Surrogate-model predictions

At the estimated r²SCAN+rVV10 level, TmTl(111) [Pm-3m] deposited on TaAs2(10-1) [C2/m] shows an ideal work of separation (W_sep) of 2.2 J/m². According to estimated r²SCAN+rVV10, Ra(110) [Im-3m] deposited on PtSi(011) [Pnma] has an ideal work of separation (W_sep) of 2 J/m². At the estimated r²SCAN+rVV10 level, In4Sn3O12(100) [P-1] deposited on ZnS(110) [F-43m] shows an ideal work of separation (W_sep) of 0.9 J/m². According to estimated r²SCAN+rVV10, Cr2AlC(0001) [P63/mmc] deposited on Pt2Si3(0001) [P63/mmc] has an ideal work of separation (W_sep) of 4.3 J/m². At the estimated r²SCAN+rVV10 level, Hf3AlN(001) [Cmcm] deposited on Ga4GeO8(001) [C2/m] (remark: this method failed a lab check: work of separation) shows an ideal work of separation (W_sep) of 3.3 J/m². According to estimated r²SCAN+rVV10, ZrRu(110) [Pm-3m] deposited on TaSi2(10-10) [P6422] has an ideal work of separation (W_sep) of 4.5 J/m². At the estimated r²SCAN+rVV10 level, YAg(100) [Pm-3m] deposited on IrO2(101) [P42/mnm] shows an ideal work of separation (W_sep) of 6.2 J/m². At the estimated r²SCAN+rVV10 level, Ni3Si(100) [Pm-3m] deposited on LaN(100) [Fm-3m] (remark: this method failed a lab check: work of separation) shows an ideal work of separation (W_sep) of 2.4 J/m². At the estimated r²SCAN+rVV10 level, Cmcm ScGe2(021) on Pm-3m CoGa(110) shows an ideal work of separation (W_sep) of 2.5 J/m². According to estimated r²SCAN+rVV10, Fm-3m NiSi2(110) on P-43m Cu3NbS4(110) (remark: this method failed a lab check: work of separation) has an ideal work of separation (W_sep) of 1.1 J/m². At the estimated r²SCAN+rVV10 level, VIr3(111) [Pm-3m] deposited on Pb(111) [Fm-3m] shows an ideal work of separation (W_sep) of 2.6 J/m². At the estimated r²SCAN+rVV10 level, VB(010) [Cmcm] deposited on LaRh(001) [Cmcm] shows an ideal work of separation (W_sep) of 3.4 J/m².